Estimated by a model fitted to DFT

formula & functional & ideal work of separation (W$_{sep}$) [J m-2] \\
\hline
Sr$_{3}$GeO(010) on SiO$_{2}$(001) [P4$_{1}$2$_{1}$2] & ML-r²SCAN+rVV10 & 3.17 \\
Th(100) on YH$_{2}$(111) & ML-r²SCAN+rVV10 & 1.56 \\